## Ta2RhPt (P4/mmm)
ML-r²SCAN results
volume: 16.0 Å³/atom

## La3HgInS7 (P6_3)
ML-r²SCAN results
widest phonon gap: 32 cm-1

## film of monoclinic Ni3Sn4 (001) on tetragonal SnO2 (100)
ML-r2SCAN+rVV10 results
shortest distance across: 1.90 Å

## Ba3MgS4 (P4/mmm)
ML-r2SCAN+rVV10 shifted to the HSE06 gap results
birefringence at long wavelengths: 0.0230

## La3BeGaTe7 (P-1), at 300 K
ML-r²SCAN results
lattice thermal conductivity in 100 nm grains: 0.72 W/(m K)

## HfNi2 (I4/mmm)
ML-r²SCAN results
resistivity times mean free path along worst axis: 14.6 ×10⁻¹⁶ Ω m²

## amorphous Sc0.25Ga0.09Ge0.31Se0.35
ML-r2SCAN+rVV10 results
remark: a learned potential made the glass
mean bond length: 2.543 Å

## ZrVTeSBr2 (I4mm)
ML-r2SCAN+rVV10 results
volume: 26.2 Å³/atom